Estimates, from a fitted model

# ML-estimated lattice thermal conductivity [W m⁻¹ K⁻¹]; ML-estimated thermal conductivity [W/(cm K)]; ML-estimated tensile modulus [GPa]; ML-estimated enthalpy of formation [eV/atom]; ML-estimated Debye temperature [K]
CsCaTmTe3 (Cmcm): 1.2 0.009 35 -1.64 160
Yb₅Sn₂P₂: 1.9 0.030 90 -1.10 220
HfAsO: 9 0.047 190 -2.23 350
Co₃Os: 10 0.40 300 0.06 420
TaFeS: 11 0.065 250 -0.65 400
V₂TaBaSe₆: 1.5 0.009 58 -1.19 210
Au₄₄Zn₇As₂₃: 0.66 0.12 64 0.00 160
GaCa₃Sb₃ (P2₁/c, no. 14): 1.2 0.015 59 -0.92 250
CrSb₀.₇₄As₀.₂₆: 5.3 0.079 140 -0.11 330
As4CaPd6: 1.2 0.10 100 -0.59 230
CoTeSb: 5.1 0.054 160 -0.26 330
CdPt₅B: 2.7 0.38 180 -0.27 240
Ti₂Sb: 7.3 0.10 110 -0.58 270
NdFe3Ge: 5.0 0.071 130 -0.36 320
Bi₂Mg₂Sr₂O: 1.9 0.014 75 -1.38 240
LaSb₁₂Zr₄: 1.6 0.057 110 -0.67 270
Ba3Ca3Zn2Se3O5: 2.5 0.018 90 -2.52 290
CeNi₁.₅₁₂Fe₀.₂As₂: 2.9 0.023 130 -0.89 300
EuSrAs₂: 1.6 0.018 65 -1.29 220
SnZn₂Se₃: 1.6 0.014 52 -0.62 220
ZnRuGe₆: 2.9 0.057 140 -0.13 340
Te0.91In0.09Sb2Ru: 1.4 0.020 100 -0.28 230
RuN₃: 27 0.22 180 0.52 470
Ho₅In₂Sn₂: 2.3 0.072 90 -0.71 220